Rough figures, taken from calculations and perturbed at random

[approximate hybrid DFT (HSE06)] cubic Y2O3 (Ia-3), Ca on Y's site next to Hf on Y's site: (+1/0) donor level above the valence band = 0.29 eV